Machine-learning estimates, not calculations

Pnma TiB(101)/Im-3m K(110) interface by ML-predicted r2SCAN+rVV10 → ideal work of separation (W_sep) 1.13 J m-2
P63/mmc Be(0001)/R-3m MgCN2(01-12) interface by ML-predicted r2SCAN+rVV10 (remark: this method failed a lab check: work of separation) → ideal work of separation (W_sep) 0.48 J m-2
Cmcm InPO4(011)/P2/c YTaO4(001) interface by ML-predicted r2SCAN+rVV10 → ideal work of separation (W_sep) 1.48 J m-2
P4/mbm Hf3Si2(100)/P4/mbm YB4(001) interface by ML-predicted r2SCAN+rVV10 → ideal work of separation (W_sep) 4.7 J m-2
I4/mmm WSi2(001)/P42/mnm RuO2(101) interface by ML-predicted r2SCAN+rVV10 → ideal work of separation (W_sep) 3.33 J m-2
P63/mmc Ta2AlC(0001)/Pnma CaH2(001) interface by ML-predicted r2SCAN+rVV10 (remark: this method failed a lab check: work of separation) → ideal work of separation (W_sep) 1.76 J m-2
Pm-3m ScAl3(110)/Imma Zn2SnO4(001) [spinel (100)] interface by ML-predicted r2SCAN+rVV10 (remark: this method failed a lab check: work of separation) → ideal work of separation (W_sep) 2.53 J m-2
Ta2C(01−12)/AgMg(110) interface by ML-predicted r2SCAN+rVV10 (remark: this method has passed no lab check, and failed one on pairs that react) → separation work 2.41 J m-2
I41md TaP(001)/R-3m LiPb(10-11) interface by ML-predicted r2SCAN+rVV10 → ideal work of separation (W_sep) 2.62 J m-2
NiSi2(111)/Y(0001) interface by ML-predicted r2SCAN+rVV10 (remark: this method has passed no lab check, and failed one on pairs that react) → separation work 3.03 J m-2
Pm-3m YbPd(111)/Pnma PdGe(101) interface by ML-predicted r2SCAN+rVV10 → ideal work of separation (W_sep) 2.84 J m-2
I4/mmm SrGa4(103) on Pm-3m BaZrO3(100) by ML-predicted r2SCAN+rVV10 (remark: this method failed a lab check: work of separation) → ideal work of separation (W_sep) 1.1 J m-2